an ML model of the study of a defect (r²SCAN, against HSE06's band edges) predicts that interstitial S in Bi2O2Te (space group I4/mmm) (remark: further charges may be stable) has a defect's formation energy in mid-gap, under the growth that favours it of 2.1 eV.